compound; symmetry; method; plasmonic quality factor −ε_1/ε_2 at 633 nm
Ir2PtAl; Pmma; ML-r²SCAN; 0.2
Rh12Si5; I4/m, No. 87; ML-r²SCAN; 0.2